At the ML-DFT-r2SCAN level, Mg2ZnY (space group P4/mmm) shows a plasma frequency along the direction where it is lowest of 4.60 eV.
According to ML-DFT-r2SCAN, AgAlGeS$_{4}$ (space group No. 44) has an average energy of the polar longitudinal-optic modes of 36.9 meV.
According to ML-r²SCAN+U and HSE06, Ra$_{2}$CoTi$_{2}$O$_{7}$ (space group No. 113) has a maximum d$_{33}$ over all directions of 1.7 pC/N.
According to ML-DFT-r2SCAN, BiRhSi (space group No. 216) has a density ρ of 9.3 g cm⁻³.
At the ML-DFT-r2SCAN level, Ra$_{2}$SrBeH$_{4}$F$_{4}$ (space group No. 1) shows a maximum k_t² of 1.41 %.
According to ML-DFT-HSE06, Sr$_{3}$BiN (space group No. 168) has a predicted direct band gap of 1.13 eV.
According to ML-DFT-r2SCAN, Ru$_{2}$BeO (space group No. 156) has a reflectance at the local minimum of the reflection spectrum of 55.0 %.
At the ML-r²SCAN+U shifted to the HSE06 gap level, Cs$_{2}$NaNiF$_{6}$ (space group No. 12) shows a V$_{d}$ of 37.0.